{"formula": "Pt₃In contact to O-terminated diamond(110)", "xc": "ML-r2SCAN with HSE06 band edges", "remark": "this method failed a lab check", "electron barrier height [eV]": 3.10}
{"formula": "SnTe₂ (2L)", "xc": "ML-r2SCAN+rVV10", "remark": "this method failed a lab check", "energy per unit area required to separate the layers [J/m2]": 0.323}
{"formula": "monolayer WSSe (S side down) on Mo(111)", "xc": "ML-r2SCAN+rVV10 with HSE06 band edges", "remark": "this method failed a lab check", "electron barrier height [eV]": 0.65}
{"formula": "orthorhombic Rb₂P₃(011)/orthorhombic MoO₃(100) heterojunction", "xc": "ML-r2SCAN+rVV10 with HSE06 band edges", "valence band offset of the film with respect to the substrate [eV]": 2.82}